Estimates for ideal, clean interfaces

We ran estimated r2SCAN+rVV10 on P63/mmc Hf2S(0001) on P63/mmc NiSb(10-10) and found that its ideal work of separation is 2.95 J/m^2.
We ran estimated r2SCAN+rVV10 on hexagonal WN(0001)/fcc Cu(110) and found that its ideal work of separation is 4.46 J/m^2.
When Im-3m W(100) on P63/mmc Ti3Al(0001) is calculated with estimated r2SCAN+rVV10, the ideal work of separation is 5.13 J/m^2.
When cubic YSb(100)/cubic YP(100) is calculated with estimated r2SCAN+rVV10, the ideal work of separation is 0.7 J/m^2.
When P63/mmc Be(10-10) on I4/mmm Pa(110) is calculated with estimated r2SCAN+rVV10, the ideal work of separation is 3.4 J/m^2.
We ran estimated r2SCAN+rVV10 on I4/mmm ZrAl3(101) on Immm Sr2PdO3(001) (remark: this method failed a lab check: work of separation) and found that its ideal work of separation is 1.58 J/m^2.
When rhombohedral MoB2(10-14)/hexagonal AuSn(0001) is calculated with estimated r2SCAN+rVV10, the ideal work of separation is 2.21 J/m^2.
When Rh(111) on AlN(10−10) (wurtzite structure) is calculated with estimated r2SCAN+rVV10 (remark: this method failed its lab check), the ideal work of separation is 2.85 J/m^2.
We ran estimated r2SCAN+rVV10 on tetragonal Ba2ZnN2(001)/orthorhombic YF3(010) and found that its ideal work of separation is 0.54 J/m^2.
When fcc Rh(110)/cubic CaSe(100) is calculated with estimated r2SCAN+rVV10 (remark: this method failed a lab check: work of separation), the ideal work of separation is 1.49 J/m^2.
We ran estimated r2SCAN+rVV10 on I-42m Cu2CdSnTe4(101) on C2/m AlNbO4(20-1) and found that its ideal work of separation is 0.39 J/m^2.
When bcc K(100)/hexagonal NbN(10-12) is calculated with estimated r2SCAN+rVV10, the ideal work of separation is 1.32 J/m^2.
We ran estimated r2SCAN+rVV10 on P4/mmm TiAlN2(001) [rock salt (100)] on Fm-3m Co2FeAl(100) and found that its ideal work of separation is 5.07 J/m^2.
We ran estimated r2SCAN+rVV10 on P-1 In4Sn3O12(001) on P-3m1 BaMg2Sb2(0001) and found that its ideal work of separation is 2 J/m^2.
When rhombohedral RbTmS2(10-14)/trigonal BaSb2O6(11-20) is calculated with estimated r2SCAN+rVV10, the ideal work of separation is 0.87 J/m^2.
When cubic AuZn(100)/cubic Ge(100) is calculated with estimated r2SCAN+rVV10 (remark: this method failed a lab check: work of separation), the ideal work of separation is 1.98 J/m^2.
When C49 ZrSi2(010)/face-centered cubic Ag(111) is calculated with estimated r2SCAN+rVV10, the ideal work of separation is 2.38 J/m^2.
We ran estimated r2SCAN+rVV10 on Rh(001) on LaOCl(001) (matlockite structure) (remark: this method failed a lab check: a work of adhesion's change between two substrates) and found that its ideal work of separation is 0.89 J/m^2.
When hexagonal Dy(10-10)/cubic CaO(100) is calculated with estimated r2SCAN+rVV10 (remark: this method failed a lab check: work of separation), the ideal work of separation is 0.95 J/m^2.
When the Ir(001)/M′-fergusonite-structured YTaO4(−111) interface is calculated with estimated r2SCAN+rVV10 (remark: this method failed a lab check: a work of adhesion's change between two substrates), the ideal work of separation is 1.38 J/m^2.
When MAX-phase V2GaC(10-10)/cubic GaSb(100) is calculated with estimated r2SCAN+rVV10 (remark: this method failed a lab check: work of separation), the ideal work of separation is 1.35 J/m^2.
When TiN(001) on PdCoO2(01−12) (delafossite structure) is calculated with estimated r2SCAN+rVV10 (remark: this method has passed no lab check, and failed one on pairs that react), the ideal work of separation is 1.81 J/m^2.
When pyrite-type PdAs2(100)/PbFCl-type CaHBr(001) is calculated with estimated r2SCAN+rVV10 (remark: this method failed a lab check: work of separation), the ideal work of separation is 0.23 J/m^2.
When tetragonal Sr2Nb5O9(001)/hexagonal AgCoO2(10-10) is calculated with estimated r2SCAN+rVV10 (remark: this method failed a lab check: work of separation), the ideal work of separation is 1.36 J/m^2.